Values estimated by a neural network for possibly hypothetical materials.

Crystal  Symmetry  Case  Theory  Remark  Result
a-SiO2/a-HfO2 (oxide layer: 75% Ta + 25% B)  -  -  ML-r2SCAN  a learned potential made the glass; this method failed a lab check; the HfO2 is largely crystalline  Vt shift -0.211 V
gallium copper nickel germanide Ga3Cu6Ni3Ge10  No. 14  -  ML-r2SCAN  -  plasma frequency 4.30 eV
Ca2Fe3Ni10SnGe6  No. 129  -  ML-r2SCAN  -  average linear thermal expansivity at room temperature 14.0 ×10⁻⁶ K⁻¹
P63/mmc MoSe2(0001) on Fm-3m Rb2S(111)  -  -  ML-r2SCAN+rVV10 with HSE06 band edges  -  hole barrier from MoSe2 into Rb2S -0.52 eV
C6H6CuN2O4  C2/c  -  ML-HSE06  -  predicted VBM–CBM gap 3.95 eV
ordered Cs0.625Na0.375Br  No. 166  -  ML-r2SCAN+rVV10  -  hole effective mass mh* 3.3 m_0
strontium copper selenide SrCu2Se2  No. 139  -  ML-HSE06+D3  -  heat of formation -1.00 eV atom⁻¹
glassy Se43As37Ga10Te10  -  -  ML-r2SCAN+D3  a learned potential made the glass  formation energy per atom (ΔEf) -0.11 eV atom⁻¹
scandium titanium oxide Sc4Ti3O12  No. 148  neutral O-site vacancy, in the oxygen-rich limit  ML-r2SCAN  -  formation energy 5.80 eV
SnS2(0001) [P-3m1]/CaMg2As2(0001) [P-3m1] junction  -  -  ML-r2SCAN+rVV10  this method failed a lab check  separation work 0.52 J m⁻²
SrHf0.5Ge0.5O3–KTa0.75Nb0.25O3 heterointerface on SrGeO3(001)  -  -  an ML model of a dielectric-dependent hybrid + SOC  this method failed a lab check  hole barrier from SrHf0.5Ge0.5O3 into KTa0.75Nb0.25O3 -0.12 eV
Ra5Al2Sn6 intermetallic  No. 62  -  ML-r2SCAN+rVV10  -  heat of formation -0.61 eV atom⁻¹